Machine-learning estimates, not calculations

[ML-estimated DFT-HSE06] 4H-SiC [P63mc, No. 186], W_Si-Na_i: pair binding energy (W_Si^{0} + Na_i^{+1} → (W_Si-Na_i)^{+1}, isolated defects minus complex) = 0.44 eV
[surrogate DFT-r2SCAN] TiO2 [P42/mnm], In migration by the interstitial mechanism, rutile, charge +1: migration barrier = 1.16 eV
[estimated DFT-r2SCAN] zincblende BN [F-43m, No. 216], calcium hopping between interstitial positions, q=+2: migration barrier = 2 eV
[ML-estimated DFT-HSE06] m-HfO2, As_O-V_Hf (remark: shallow levels aren't counted): (+5/+3) defect level above the top of the valence band = 0.95 eV
[ML-predicted DFT-HSE06] antiferrodistortive SrTiO3, Na_Sr-Zn_Ti (remark: shallow levels aren't counted): (0/-1) defect level above the top of the valence band = 0.48 eV
[ML-predicted DFT-HSE06] zinc-blende CdTe [F-43m], Ag on Cd's site next to P on Te's site (remark: shallow levels aren't counted): (0/-1) defect level above the top of the valence band = 0.58 eV
[ML-estimated DFT-HSE06] zircon (ZrSiO4), As_Zr-Si_O (remark: shallow levels aren't counted): (+7/+5) defect level above the top of the valence band = 0.82 eV
[ML-predicted DFT-HSE06] 2H-WSe2 [P63/mmc, No. 194], In_W-V_Se: pair binding energy (neutral pair from neutral constituents, isolated defects minus complex) = 0.98 eV
[ML-predicted DFT-HSE06] zinc-blende InP [F-43m], S on P's site next to Sb on In's site (remark: shallow levels aren't counted): (+1/0) defect level above the top of the valence band = 1.26 eV
[ML-DFT-HSE06] ordered Hf0.5Zr0.5O2 [Pc, No. 7], Be_Zr-In_Hf, compositionally ordered alloy: pair binding energy (Be_Zr^{+1} + In_Hf^{-1} → (Be_Zr-In_Hf)^{0}, isolated defects minus complex) = 0.99 eV
[ML-DFT-HSE06] corundum (Al2O3), B_Al-C_O (remark: shallow levels aren't counted): (0/-1) defect level below the bottom of the conduction band = 4.17 eV
[ML-estimated DFT-HSE06] cubic Y2O3 [Ia-3], interstitial Cu next to interstitial H: pair binding energy (E_F at the CBM, isolated defects minus complex) = -0.08 eV
[surrogate DFT-HSE06] Si, Te_Si-Co_i (remark: shallow levels aren't counted): (+3/+2) defect level below the bottom of the conduction band = 1.01 eV
[ML-DFT-r2SCAN] hexagonal La2O3 [P-3m1, No. 164], rhenium hopping between interstitial positions, q=0: migration barrier = 1.43 eV
[ML-predicted DFT-HSE06] hafnon (HfSiO4), Sc_Si-Si_Hf (remark: shallow levels aren't counted): (0/-1) defect level above the top of the valence band = 1.24 eV
[ML-predicted DFT-HSE06] GaAs, Y_Ga-H_i: pair binding energy (E_F at midgap, isolated defects minus complex) = 0.3 eV